Task: estimate the ML-hybrid DFT (HSE06) result for Al on the Sn site in Cu6 Se8 Sn1 W1 [F4̄3m, cubic] (remark: further charges may be stable).
Answer: charge-state transition level (0/-) referenced to the VBM 0.1 eV

Task: estimate the ML-DFT (r2SCAN) result for Er1 Ge2 Zr2 [P3̄m1, trigonal].
Answer: bulk resistivity at room temperature 44 μΩ·cm

Q: What does ML-DFT (r2SCAN) give for F5 Mo1 Zn1 [P2₁/c, monoclinic]?
A: The bulk modulus is 44 GPa.

Q: What does ML-DFT (r2SCAN) give for the (111) surface of O13 Se9 Te2 Tm4 Y2 [P1̄, triclinic]?
A: The surface energy is 0.5 J m-2.

Task: estimate the ML-r2SCAN+rVV10 result for Cd1 Mg1 Sb1 Sn1 Te1 Zn1 [P3m1, trigonal].
Answer: formation energy -0.3 eV per atom

Q: What does an ML model of the study of adsorption in HSE06+D4 (starting from r2SCAN's structures) give for the (101) surface of C1 Cr1 Mn1 Ti1 [P4/nmm, tetragonal]?
A: The energy of adsorption of OH from the D4-corrected HSE06 hybrid functional is -1.9 eV.

Task: estimate the ML-r2SCAN+rVV10 result for Si₀.₄₂Al₀.₄Mg₀.₁₈O₁.₆₂ glass (remark: a learned potential made the glass).
Answer: formation energy -3.1 eV per atom

Task: estimate the ML-DD-RSH-CAM result for C on the As site in As2 B1 Cs1 K2 [C2/c, monoclinic] (remark: further charges may be stable).
Answer: charge-state transition level (0/-) referenced to the VBM 1.8 eV